Estimates only: a machine-learned model predicted what each named method would give, and no value below is a calculation or measurement. Some random noise has been added.

Based on ML-predicted HSE, the pairing energy (energy cost of separating the pair) for neutral pair from neutral constituents for a defect pair of manganese on a lattice site and vanadium on a lattice site in diamond (C) is estimated at about 4.4 eV.
For an overlayer of Pt(111) on baddeleyite-structured ZrO₂(001) with 12.1 atoms/nm² of Mg at the buried interface (remark: this method failed a lab check: a work of adhesion's change between two substrates), the ML-predicted r2SCAN+rVV10 separation energy per unit area (after relaxation, impurity kept on the side that minimizes the energy) is 1.9 J/m².
We report the ML-predicted r²SCAN segregation energy for the IrSi/SiGe(110) heterointerface hosting N at a site normally held by Si (remark: an idealized interface) as about -1.50 eV.
The ML-predicted HSE value of the complex binding energy for neutral defects (energy released on pairing) for the Be_Si–H_Si pair in Si is about 1.6 eV.
Method: ML-predicted r²SCAN; property: segregation energy (energy change on moving the dopant from inside the semiconductor to its most stable interface site); structure: interstitial Mo at the interface between Ni₃Si (Cu3Au type) and SiGe(001) (remark: an idealized interface); value: -2.27 eV.
For a pair made of a selenium-for-arsenic substitution and a strontium-for-boron substitution in cubic BAs (F$\bar{4}$3m, no. 216), the ML-predicted HSE E$_b$ (positive means attraction) for neutral pair from neutral constituents is 2.5 eV.
Turning to Zr-site Ba paired with Hf-site Si (BaZr–SiHf) in HfO4Zr (Pc, ordered alloy), the ML-predicted HSE binding energy (positive if they attract) (between neutral defects) amounts to about 1.2 eV.
In the ML-predicted r²SCAN description of Pd(001) deposited over an amount of C equivalent to 0.90 ML on RuO₂(101) (remark: not checked against measurements), the interfacial work of separation is about 1.70 J/m².
Note that the ML-predicted r²SCAN segregation energy per dopant atom for the Zr_i defect at the interface of Bi on Si(001) (remark: an idealized interface) is about -1.2 eV.
The work of separation for the Pb(001)/RhSi(110) junction incorporating 1.38 ML of B (remark: this method has passed no lab check, and failed one on pairs that react), according to ML-predicted r2SCAN+rVV10, is 0.87 J/m².
For Li in an interstitial position neighboring vanadium in an interstitial position in diamond-cubic Ge, we find the ML-predicted HSE binding energy (positive if they attract) (between neutral defects) to be about 0.90 eV.
Evaluating the attachment energy (one extra neutral interstitial joining a neutral cluster, positive if bound) for the Li interstitial held at a single Ge2V defect in silicon-I with ML-predicted HSE gives about 1.6 eV.
Using ML-predicted HSE, we find that the interstitial detachment energy (cost of moving the added interstitial far from the cluster, all species neutral) for diamond-cubic Ge (Fd-3m) containing a single Cl interstitial attached to the dopant-decorated vacancy CV is about 3.4 eV.
In ML-predicted HSE, the total vacancy-dopant binding energy associated with a single SiSn3V defect in diamond-cubic germanium (remark: all defects neutral) is about 1.97 eV.
We consider the dopant-decorated vacancy BiBeV in α-germanium, for which the ML-predicted HSE overall cluster binding energy (all species neutral, positive when more stable than the fully separated parts) is 2.3 eV.
The ML-predicted r²SCAN data give the segregation energy (dopant energy at the best interface site minus that inside the semiconductor) for a single W interstitial at an interface site in the Er/Si(111) stack (remark: an idealized interface) as about -1.4 eV.
In ML-predicted r²SCAN, the work of separation after relaxation associated with the Ru(0001)/Ta₂C(011̄2) stack with N at a coverage of 0.36 ML between the layers (remark: not checked against measurements) is about 2.86 J/m².
The relaxed work of adhesion that ML-predicted r²SCAN assigns to the Ni(111)/β-gallia-structured Al₂O₃(100) interface with Cl at a dose of 6.1e14 cm^-2 (remark: not checked against measurements) is 0.0 J/m².
